Surrogate-model predictions

## Bi2Te2S(0001)/CdSnAs2(110) interface
ML-r²SCAN+rVV10 results
W_sep: 0.2 J/m²

## ZrTe3(001)/Ba2MgWO6(111) interface
ML-r²SCAN+rVV10 results
remark: this method failed a lab check: work of separation
W_sep: 0.5 J/m²